The following values are all machine-learning estimates of the named functional's results, rather than calculations or measurements. Some random noise has been added.

For reference, the ML-predicted HSE06 binding energy for neutral defects (> 0 is attractive) for a vacancy–Mg defect pair (v_In–Mg_Ga) in CuAu-I ordered In₀.₅Ga₀.₅As (chemically ordered alloy) is about 0.4 eV.
With ML-predicted HSE06, the binding energy (positive if they attract) (between neutral defects) for a Mg substitutional on Ge neighboring an interstitial Ta atom in zinc-blende Si0.5Ge0.5 (modeled as an ordered alloy) is 2.2 eV.
For a system consisting of the Ru_Ge-Au_i complex in α-Ge, the ML-predicted HSE06 pair binding energy (isolated defects minus complex) for neutral defects is 1.81 eV.
The ML-predicted r2SCAN data give the separation energy per unit area (after relaxation, impurity kept on the side that minimizes the energy) for Nb(110) on NbB(111) (CrB type) with 12.1 atoms of chromium per square nanometre where the two meet (remark: not checked against measurements) as 4.3 J m⁻².
In the ML-predicted r2SCAN description of bismuth on the Si sublattice at the interface that SiGe(110) forms with Er2Pt (remark: an idealized interface), the minimum segregation energy (interface minus semiconductor interior, at the most favourable site) is about -1.4 eV.
ML-predicted r²SCAN+rVV10 | Pt(001)/MgO(110) (rock salt type) with zirconium impurities at 7.4e14 cm⁻² between film and substrate (remark: this method failed a lab check: a work of adhesion's change between two substrates) | interfacial work of separation | 2.6 J m⁻²
ML-predicted r2SCAN | interstitial boron sitting between the Ti3Au film and the Ge(110) surface (remark: an idealized interface) | segregation energy per atom (most stable interface position minus a position inside the semiconductor) | -2.59 eV
For a system consisting of In(101) on Ta-terminated Ta2N(0001) (ε-Fe2N type) with 7.5e14 atoms/cm² of hydrogen where the two meet (remark: not checked against measurements), the ML-predicted r2SCAN separation energy per unit area (after relaxation, impurity kept on the side that minimizes the energy) is about 1.8 J m⁻².
